Surrogate-model predictions

estimated HSE06 gives As on Hf's site next to Li on Hf's site in HfO2 in Pca21 (remark: shallow levels aren't counted) a transition level above valence band (+1/0) of 1.06 eV.
surrogate HSE06 gives the nearest-neighbour pair of Mg occupying one Hf site and substitutional Cu on the Zr site in Hf0.5Zr0.5O2 in hafnia's polar orthorhombic form, with Hf and Zr in alternate (001) planes (remark: shallow levels aren't counted) a ε(-3/-4) − E_V of 2.2 eV.
surrogate HSE06 gives one Ta atom in place of a host Ga atom paired with the B-on-Ga substitution at nearest-neighbour distance in cubic GaAs (remark: shallow levels aren't counted) a location of ε(+2/+1) above the valence band edge of 0.57 eV.